{"formula": "CsH(110) (Fm-3m)/CoZn(100) (Pm-3m) interface", "xc": "ML-r²SCAN+rVV10", "remark": "this method failed a lab check", "work of separation [J/m²]": 1.37}
{"formula": "CsKAl2As2O7", "sg": "Imm2, #44", "xc": "ML-r2SCAN", "mean electron mass [electron masses]": 1.20}
{"formula": "monolayer MoTe2/Pt3Sn(111)", "xc": "ML-r²SCAN+rVV10", "unrelaxed work of separation [J/m²]": 1.14}
{"formula": "amorphous Ta71Mg29 oxide", "xc": "ML-r²SCAN+rVV10", "remark": "a learned potential made the glass", "formation energy [eV/atom]": -3.04}
{"formula": "C8H18Se2Sb", "sg": "C2/c, #15", "xc": "ML-r²SCAN+rVV10", "hole mass [m_e]": 4.9}
{"formula": "solid solution of zirconium in aluminum at a temperature of 400 K", "xc": "ML-r2SCAN", "free energy of segregation to grain boundaries [eV]": -0.47}
{"formula": "LaRh2SbAs(100) surface", "sg": "P4/nmm, #129", "xc": "ML-RPBE", "adsorption energy of CO by RPBE [eV]": -1.51}
{"formula": "interface of CdSe with Cd0.1875Mg0.8125Se0.9375Te0.0625, coherently strained to (110)-oriented InAs", "xc": "ML-HSE06 + SOC", "remark": "this method failed a lab check", "hole barrier from the first layer into the second [eV]": 0.39}
{"formula": "a-Sn0.54Al0.22W0.17Zn0.07O1.99", "xc": "ML-r²SCAN+rVV10", "remark": "a learned potential made the glass", "Young's modulus [GPa]": 113}
{"formula": "amorphous zirconium titanium silicon hafnium oxynitride (Zr0.48Ti0.25Si0.15Hf0.12O1.381N0.413)", "xc": "ML-r²SCAN+rVV10", "remark": "a learned potential made the glass", "Young's modulus [GPa]": 140}
{"formula": "AlAsO4(-211) surface", "sg": "P-1, #2", "xc": "ML-r2SCAN", "ionization potential [eV]": 7.93}
{"formula": "ScHf2NbC4", "sg": "P2/m, #10", "xc": "ML-r2SCAN", "shear modulus [GPa]": 186}
{"formula": "Sb", "sg": "I4/mmm, #139", "case": "gold dissolved at low concentration", "xc": "ML-r2SCAN", "heat of solution from its element [eV]": 0.25}
{"formula": "Zn2GePdO5", "sg": "P-62m, #189", "xc": "ML-B3LYP", "electronic permittivity": 3.97}
{"formula": "As3O7F(101) surface", "sg": "P42/mnm, #136", "xc": "ML-r2SCAN", "surface energy [J/m²]": 0.53}
{"formula": "Au5Cu2", "sg": "C2/c, #15", "xc": "ML-r2SCAN", "energy of formation [eV per atom]": 0.00}
{"formula": "Pr2O2Te", "sg": "P-3m1", "case": "(01-11) surface, from the bulk band edges", "xc": "ML-HSE06", "remark": "4f levels left out", "ionization potential [eV]": 4.60}
{"formula": "amorphous W60Ti28Al12 oxide", "xc": "ML-r²SCAN+rVV10", "remark": "a learned potential made the glass", "Young's modulus [GPa]": 48.8}
{"formula": "CoF2(101) (P42/mnm)/SrAgP(10-10) (P63/mmc) interface", "xc": "ML-r²SCAN+rVV10", "remark": "this method failed a lab check", "work of separation [J/m²]": 0.85}
{"formula": "TiTa2Mo(111) surface", "sg": "P4/mmm, #123", "xc": "ML-r2SCAN", "adsorption energy of O by r2SCAN [eV]": -2.95}
{"formula": "La0.5Bi0.5Ga0.5In0.5O3/AgTa0.5Sb0.5O3 on PbHf0.75Ti0.25O3(001)", "xc": "an ML model of a dielectric-dependent hybrid + SOC", "remark": "this method failed a lab check", "electron barrier from the first layer into the second [eV]": -0.52}
{"formula": "ScSnH", "sg": "Cmcm", "case": "(001) surface", "xc": "ML-r2SCAN", "work function [eV]": 4.25}
{"formula": "interface of GaP with AlGaP (Al content 6.25%), coherently strained to (110)-oriented GaP", "xc": "ML-HSE06 + SOC", "remark": "this method failed a lab check", "electron barrier from the first layer into the second [eV]": -0.03}
{"formula": "BaSn4O9", "sg": "P321, #150", "xc": "ML-r2SCAN", "mean linear thermal expansion at 300 K [ppm/K]": 5.3}